Crystal & Space group & System & Theory & Remark & Result \\
\hline
Ga$_{2}$LaV & I4/mmm, tetragonal & - & ML-r²SCAN+rVV10 & - & estimated band-gap energy 0.00 eV \\
HgZn3Se4 & P-43m & Se on Hg's site & ML-r²SCAN with HSE06 band edges & further charges may be stable & (+/0) CTL above the VBM 0.42 eV \\